Properties predicted by machine learning for possibly hypothetical materials (not first-principles results).

Lu4ErRb3S3O18 in No. 7 by ML-r²SCAN => distance to the next valence band 0.00 eV
TaNi9Ga2 in P4/mmm by ML-r²SCAN => absorption of a small sphere in water (700 to 1350 nm) 2.5 μm²/μm³
PrPt2(111) [Fd-3m] with an YGa2(0001) [P6/mmm] overlayer by ML-r2SCAN+rVV10 => contact potential 0.5 eV
Sc2CuRbS4 in No. 63 by ML-r2SCAN with spin–orbit coupling => valence spin splitting 0.0 meV
Na8Zr5O14 in P-1 by ML-r²SCAN => hole density of states mass 11 m_e
InAsSe2S2 in No. 1 by ML-r2SCAN+rVV10 shifted to the HSE06 gap => refractive index at 589 nm 2.8
InFe2CrC in No. 123 by ML-r²SCAN => states at the Fermi level 0.52 per eV per atom
CuCo2Si2 in No. 127 by ML-r²SCAN => unscreened plasma energy of free electrons 3.7 eV
Ba2Nb4AlSb3 in P-4m2 by ML-r²SCAN => mean interband ε2 from 800 to 2500 nm 20
VMnMg3O5 in No. 8 by ML-r2SCAN+U and HSE06 => strongest infrared line 376 cm-1
Ag2ZnSnS4(001) [I-42m] on a Sr3V2O8(01-12) [R-3m] substrate by ML-r2SCAN+rVV10 with HSE06 band edges => conduction offset (film less substrate) -1.3 eV
PtAg2Hf in No. 123 by ML-r²SCAN => reflectance (dip in reflectance) 44 %